Estimated by a model fitted to DFT

C2/m TaSb2(001) with a Fm-3m Al(100) overlayer was studied in estimated r2SCAN+rVV10, where its work of separation per unit area equals 2.6 J/m^2.
Within estimated r2SCAN+rVV10, Pbcm CaNb2O4(010) on Pm-3m BaSnO3(110) is found to have a work of separation per unit area of 2 J/m^2.
I4/mmm Pa(101) on Fm-3m DyH2(111) was studied in estimated r2SCAN+rVV10, where its work of separation per unit area equals 2.3 J/m^2.
Within estimated r2SCAN+rVV10, Pnma LaRhO3(110) with a P63/mmc Os(0001) overlayer (remark: this method failed a lab check: work of separation) is found to have a work of separation per unit area of 2.7 J/m^2.
Pm-3m BaMoO3(110) on Fm-3m Co2FeAl(110) was studied in estimated r2SCAN+rVV10, where its work of separation per unit area equals 1.9 J/m^2.
Within estimated r2SCAN+rVV10, R-3 BaSnF6(01-12) on Pm-3m ScF3(110) is found to have a work of separation per unit area of 0.9 J/m^2.
P63/mmc Co(0001) on Pm-3m SrTl(100) was studied in estimated r2SCAN+rVV10, where its work of separation per unit area equals 2.1 J/m^2.
Within estimated r2SCAN+rVV10, R-3 La4Ti3O12(0001) on Fd-3m MgAl2O4(111) is found to have a work of separation per unit area of 3 J/m^2.
Within estimated r2SCAN+rVV10, Pnma Ca3AsN(100) with a Pm-3n V3Sb(110) overlayer (remark: this method failed a lab check: work of separation) is found to have a work of separation per unit area of 2.7 J/m^2.
Within estimated r2SCAN+rVV10, I4/mmm In(110) on Pm-3m Mg3NF3(100) (remark: this method failed a lab check: work of separation) is found to have a work of separation per unit area of 0.5 J/m^2.
Within estimated r2SCAN+rVV10, P21/m HfTe3(001) with a P4/mmm MnPd(001) overlayer is found to have a work of separation per unit area of 2 J/m^2.
P63/m Si3N4(10-10) with a P6/mmm YGa2(10-11) overlayer was studied in estimated r2SCAN+rVV10 (remark: this method failed a lab check: work of separation), where its work of separation per unit area equals 2.5 J/m^2.
P3121 IrGe4(10-10) with a Fm-3m NbN(100) overlayer was studied in estimated r2SCAN+rVV10, where its work of separation per unit area equals 1.6 J/m^2.
Pbam Ru5Si3(110) with a P63/mmc PdTe(10-10) overlayer was studied in estimated r2SCAN+rVV10, where its work of separation per unit area equals 2.5 J/m^2.
Within estimated r2SCAN+rVV10, Ag(001)/LaInO3(010) (remark: this method failed a lab check: a work of adhesion's change between two substrates) is found to have an interface separation energy of 1.6 J/m^2.
I41/amd YSi2(103) with a Cmcm NbB(010) overlayer was studied in estimated r2SCAN+rVV10, where its work of separation per unit area equals 3.9 J/m^2.